Surrogate-model predictions

compound; functional; remark; result
TaP(001) (I41md) on an InGaP2(100) (P-4m2) [zincblende (110)] substrate; ML-predicted r2SCAN+rVV10; this method failed a lab check: work of separation; separation work 3.18 J/m2
Rh(001)/Si-terminated Mo3Si(110) (A15 type) interface; ML-predicted r2SCAN+rVV10; this method has passed no lab check, and failed one on pairs that react; ideal work of separation (W_sep) 4.98 J/m2
Ta(100) (Im-3m) on a Ti3AlC(110) (Pm-3m) substrate; ML-predicted r2SCAN+rVV10; -; separation work 4.47 J/m2
Sr2ZnN2(001) (I4/mmm) on a BaZrO3(100) (Pm-3m) substrate; ML-predicted r2SCAN+rVV10; -; separation work 1.12 J/m2
P4/mbm Hf3Ge2(100) on Pnma Cd2GeAs4(001); ML-predicted r2SCAN+rVV10; this method failed a lab check: work of separation; separation work 2.43 J/m2
YCo5(10-10) (P6/mmm) on a BaF2(111) (Fm-3m) substrate; ML-predicted r2SCAN+rVV10; this method failed a lab check: work of separation; separation work 0.83 J/m2
BN(0001) (P63/mmc) on a Sc2S3(001) (Fddd) substrate; ML-predicted r2SCAN+rVV10; -; separation work 0.33 J/m2
Cu2GeSe3(010) (Cc) on a Si3N4(10-10) (P31c) substrate; ML-predicted r2SCAN+rVV10; -; separation work 1.24 J/m2
CoSn(10-10) (P6/mmm) on a NbN(100) (Fm-3m) substrate; ML-predicted r2SCAN+rVV10; -; separation work 2.14 J/m2
P21/m TaSe3(001) on Fm-3m ZrO2(110); ML-predicted r2SCAN+rVV10; this method failed a lab check: work of separation; separation work 0.5 J/m2
LiZn(100) (Fd-3m) on a CaMg2N2(0001) (P-3m1) substrate; ML-predicted r2SCAN+rVV10; this method failed a lab check: work of separation; separation work 1.09 J/m2
YGe3(010) (Cmcm) on a SrTiO3(100) (Pm-3m) substrate; ML-predicted r2SCAN+rVV10; this method failed a lab check: work of separation; separation work 3.23 J/m2